Machine-learning estimates for materials that may not exist (not calculations):

Within ML-r²SCAN+rVV10, RbTaNb2O8 in Cmmm (at 300 K) is found to have an isotopically pure lattice thermal conductivity of 4.3 W/(m K).
The (331) surface of Pt2NbZn in Fm-3m was studied in ML-r²SCAN+rVV10, where its work function equals 4.77 eV.
Within ML-r²SCAN with HSE06 band edges, a N-on-Se substitution (N$_\text{Se}$) in orthorhombic Cu$_2$ZnGeSe$_2$S$_2$ in Pmn2$_1$ (remark: further charges may be stable) is found to have a transition level above valence band (0/-1) of 0.18 eV.
Within ML-r²SCAN+U, monoclinic PbMgMn$_2$F$_8$ in P2/m is found to have a bulk modulus of 74 GPa.
Within ML-r²SCAN+rVV10, triclinic C$_{12}$H$_{11}$NO$_2$Se in P-1 is found to have a hole mass of 6.8 m_e.
Pr4Ge4O5N6 in P213 was studied in ML-PBEsol, where its shear modulus equals 45.0 GPa.
rhombohedral Sr$_2$NBr(10-14) on a rhombohedral CaPdF$_6$(12-32) substrate was studied in ML-r²SCAN+rVV10 with HSE06 band edges, where its valence offset (film less substrate) equals 2.92 eV.
Within ML-PBEsol, the (131) surface of Zn6InGa21Rh2 in Cmcm is found to have a work function of 4.27 eV.
Within ML-r2SCAN, the (0001) surface of NbIr2 in P6/mmm is found to have a surface energy of 2.45 J/m².
Within ML-r2SCAN, Hf3GaS in Pnma is found to have a shear modulus of 75 GPa.
Within ML-HSE06 with spin-orbit coupling where it matters, over all directions, Cs2AsH in Cmcm is found to have a mean electron mass of 0.34 electron masses.
Within ML-r2SCAN, orthorhombic LiNbV$_5$NiS$_8$ in Pmmn is found to have an estimated band gap of 0.00 eV.
Within ML-HSE06 + SOC, In0.1875Ga0.8125As0.6875Sb0.3125/In0.6875Al0.125Ga0.1875As on GaAs(001) (remark: this method failed a lab check) is found to have a hole barrier from the first layer into the second of 0.38 eV.
Within ML-r2SCAN, trigonal Mn$_2$VCo$_9$MoRu$_2$ in P3m1 is found to have a plasma frequency of 2.65 eV.
the rhombohedral BaAl$_2$Te$_4$(0001) surface in R-3m was studied in ML-r²SCAN+rVV10, where its ionization potential equals 4.79 eV.
the tetragonal Ti$_3$TcAu$_2$(0 0 1) surface in P4/mmm was studied in ML-r2SCAN, where its adsorption energy of N by r2SCAN equals -3.09 eV.
Within an ML model of a dielectric-dependent hybrid + SOC, KTa$_{0.5}$Nb$_{0.5}$O$_3$/BaTi$_{0.75}$Ge$_{0.25}$O$_3$ (substrate: SrTiO$_3$(001)) (remark: this method failed a lab check) is found to have an electron barrier from the first layer into the second of 0.37 eV.
A Cl-on-F substitution (Cl$_\text{F}$) in monoclinic Mn$_4$OF$_8$ in Cc (at the allowed chemical potentials that minimize its formation energy) was studied in ML-r²SCAN with HSE06 band edges (remark: further charges may be stable), where its formation energy with Fermi level in mid gap equals 0.85 eV.
rhombohedral YBi$_2$RuSe$_2$O$_{12}$ in R3 was studied in ML-r²SCANh, where its energy of formation equals -1.37 eV per atom.
Within ML-r²SCAN+U, the monoclinic GeSb$_2$O$_5$(1 0 -1) surface in C2/c is found to have an ionization potential of 6.22 eV.
Within ML-r²SCAN+rVV10, a-AlYLaO$_x$N$_y$ (Al:Y:La = 72:19:9, O:N = 50:50) (remark: a learned potential made the glass) is found to have a density of 3.96 g/cm³.
Within ML-r2SCAN, monoclinic CsTcF$_5$ in C2/c is found to have a hole mass of 17.7 m_e.
a-Ta$_{0.71}$Si$_{0.22}$Bi$_{0.07}$O$_{2.32}$ was studied in ML-r2SCAN (remark: a learned potential made the glass), where its static dielectric constant equals 14.4.
rhombohedral AgGeAsS in R3m was studied in ML-r²SCANh, where its electronic permittivity equals 10.5.
F on Se's site in K3BSe3 in P63/m was studied in ML-r²SCAN+rVV10 with HSE06 band edges (remark: further charges may be stable), where its transition level above valence band (+1/0) equals 2.19 eV.
cubic BaP$_2$N$_4$ in Fd-3m was studied in ML-r2SCAN, where its mean electron mass equals 0.60 electron masses.
InGaAs (In content 81.25%)/InAlAs (In content 62.5%) (substrate: InAs(001)) was studied in ML-HSE06 + SOC (remark: this method failed a lab check), where its hole barrier from the first layer into the second equals 0.12 eV.
rhombohedral Be$_2$TiO$_4$ in R-3 was studied in ML-HSE06, where its estimated band gap equals 5.78 eV.
the a-SiO$_2$/a-HfO$_2$ heterostructure with a ternary oxide interlayer of 75 cation% Y and 25 cation% Yb was studied in ML-r2SCAN (remark: a learned potential made the glass; this method failed a lab check; the HfO2 is largely crystalline), where its threshold shift equals -0.365 V.
The (011) surface of Cs3VO4 in Pnma was studied in ML-r²SCAN+U, where its ionization potential equals 4.12 eV.
tetragonal RbNa$_2$Cd$_2$F$_7$ in I4/mmm was studied in ML-r2SCAN, where its mean electron mass equals 0.53 electron masses.
cubic Ir$_7$Pt in Fm-3m was studied in ML-r2SCAN (remark: without LO-TO splitting), where its top optical phonon equals 202 cm⁻¹.